ML-r2SCAN+rVV10 gives the (10-11) face of HgSiTe<sub>3</sub> (space group P-31m) (from the bulk band edges) a VBM depth below vacuum of 5.2 eV.
ML-r2SCAN meta-GGA predicts that a solid solution of manganese in silver at a temperature of 600 K has an intergranular segregation free energy of 0.0 eV.